formula & symmetry & theory & spin polarisation of current [%] \\
\hline
Cs4NaCe3S8 & R-3m & ML-r2SCAN+rVV10 & 100 \\